Machine-learning estimates, not calculations

ML-predicted r2SCAN+rVV10 gives Rh(001) on a Ti$_2$N(101) (anti-rutile type) substrate (remark: this method has passed no lab check, and failed one on pairs that react) a work of separation of 4.6 J/m².
ML-predicted r2SCAN+rVV10 gives the kagome CoSn(20$\bar{2}$1)/hexagonal Ti$_2$AlC(0001) interface a work of separation of 3.9 J/m².
ML-predicted r2SCAN+rVV10 predicts that the cubic MgTe$_2$(100)/cubic Lu$_2$Ti$_2$O$_7$(100) interface has a work of separation of 0.9 J/m².
ML-predicted r2SCAN+rVV10 predicts that the orthorhombic BaPbO$_3$(100)/tetragonal GeO$_2$(110) interface has a work of separation of 1.2 J/m².
ML-predicted r2SCAN+rVV10 gives the cubic NaBr(100)/cubic Rb$_2$O(100) interface a work of separation of 0.2 J/m².
ML-predicted r2SCAN+rVV10 predicts that the 413 MAX phase AlTi$_4$N$_3$(0001)/body-centered tetragonal In(110) interface has a work of separation of 3 J/m².
ML-predicted r2SCAN+rVV10 predicts that Pm-3m TbHg(111) on Pm-3m YAg(111) has a work of separation of 2.8 J/m².
ML-predicted r2SCAN+rVV10 gives Pm-3m LaB6(111) on P63/mmc MoTe2(0001) (remark: this method failed a lab check: work of separation) a work of separation of 0.5 J/m².
ML-predicted r2SCAN+rVV10 gives the B2 VTc(111)/tetragonal MoO$_2$(100) interface a work of separation of 2.9 J/m².
ML-predicted r2SCAN+rVV10 predicts that the β-WP$_2$(021)/NaCl-type ThGe(100) interface has a work of separation of 1.8 J/m².
ML-predicted r2SCAN+rVV10 gives the tetragonal TaP(101)/hexagonal MoN(11$\bar{2}$0) interface a work of separation of 3.4 J/m².
ML-predicted r2SCAN+rVV10 predicts that Al(001) on an InTaO$_4$($\bar{1}$11) (wolframite type) substrate (remark: this method failed a lab check: a work of adhesion's change between two substrates) has a work of separation of 1.5 J/m².